Source of all values: a machine-learned model estimating the named method's output, not calculations or measurements. Some random noise has been added.

For the PtGe2/Ge (111) interface with indium at a site normally held by Ge (remark: an idealized interface), we find the ML-estimated r2SCAN interface segregation energy (lowest-energy interface site minus semiconductor bulk site) to be about -0.7 eV.
Next is PdGa5 on Si (110) with the Be_Si substitutional defect at the interface (remark: an idealized interface), where ML-estimated r2SCAN puts the segregation energy (best interface site versus semiconductor bulk, negative values favour pile-up) at -1.30 eV.
The segregation energy (dopant energy at the best interface site minus that inside the semiconductor) obtained with ML-estimated r2SCAN for the germanium-on-Si substitution at the interface between PtIn2 and Si (001) (remark: an idealized interface) is 0.1 eV.
For a system consisting of carbon occupying one Si site at the interface of Si (110) with an overlayer of RhSi (remark: an idealized interface), the ML-estimated r2SCAN segregation energy (minimum dopant energy over interface sites minus its energy within the semiconductor) is 0.4 eV.
Entry for carbon occupying one Si site at the buried interface of NiGa (CsCl type)-covered Si (001) (remark: an idealized interface): ML-estimated r2SCAN segregation energy (minimum dopant energy over interface sites minus its energy within the semiconductor) = about -0.7 eV.
If ML-estimated r2SCAN is used for Pt3In on Si (001) with interstitial palladium at the interface (remark: an idealized interface), the resulting segregation energy (minimum dopant energy over interface sites minus its energy within the semiconductor) is -1.7 eV.
Here the segregation energy per dopant atom for an interstitial iron atom at the interface that Ge (111) forms with WGe2 (remark: an idealized interface) is given by ML-estimated r2SCAN as about -2.2 eV.
Within ML-estimated r2SCAN, the interfacial segregation energy for an interstitial carbon atom located at the Ge (001)/a-Al2Si2O7 boundary (remark: an idealized interface; a learned potential made the glass) comes to -2.85 eV.
For the S_i defect located at the Si (001)/V2H boundary (remark: an idealized interface), the minimum segregation energy (interface minus semiconductor interior, at the most favourable site) at the ML-estimated r2SCAN level of theory is -3.2 eV.
The ML-estimated r2SCAN value of the best-site segregation energy (interface minus semiconductor interior) for the Yb3Ge5/Si (111) heterointerface hosting interstitial zirconium (remark: an idealized interface) is about -0.57 eV.
Here the bulk-to-interface transfer energy (dopant energy at the best interface site minus that in the semiconductor) for the Ag_i defect at the buried interface of a-CaO-covered Si (001) (remark: an idealized interface; a learned potential made the glass) is given by ML-estimated r2SCAN as -1.06 eV.
With ML-estimated r2SCAN, the interfacial segregation energy for the MoIr3/SiGe (001) heterointerface hosting an interstitial scandium atom (remark: an idealized interface) is -3.1 eV.
The ML-estimated r2SCAN functional places the interface segregation energy (referenced to the dopant inside the semiconductor, negative if the best interface site attracts it) for a single tungsten interstitial sitting between the a-Si0.7Ge0.3O2 film and the Si (001) surface (remark: an idealized interface; a learned potential made the glass) at -1.7 eV.
Modelling the fluorine interstitial located at the Ge (111)/Mo2B boundary (remark: an idealized interface) with ML-estimated r2SCAN, one finds that the interfacial segregation energy (energy at the preferred interface site, taking the semiconductor interior as zero) is -1.5 eV.
Our ML-estimated r2SCAN estimate of the segregation energy (minimum dopant energy over interface sites minus its energy within the semiconductor) for the manganese interstitial at the SiGe (001) face beneath a layer of V3Ge (remark: an idealized interface) is -2.67 eV.
